Predictions of a model fitted to DFT (not calculations):

ZrV$_5$Mo$_6$ in Immm, No. 71 by ML-r²SCAN → formation energy per atom 0.0 eV per atom
rhodium in cobalt at 750 K by ML-r²SCAN → Gibbs energy of GB segregation -0.2 eV